Crystal, Space group, Case, Theory, Result
SnTe, Pnma, (100) surface, an ML model of the study of adsorption in HSE06 (starting from r²SCAN+rVV10's structures), hybrid-DFT (HSE06) adsorption energy for *S 0.84 eV
WCrB, Pnma, (210) surface, ML-RPBE, RPBE adsorption energy of H -0.81 eV
Ti4HfN5(103) slab, Immm, -, an ML model of the study of adsorption in HSE06+D4 (starting from r²SCAN's structures), HSE06-D4 adsorption energy of OH -1.68 eV
Mn3Si(10-10) slab, P6_3/mmc, -, ML-RPBE, RPBE adsorption energy of C 1.50 eV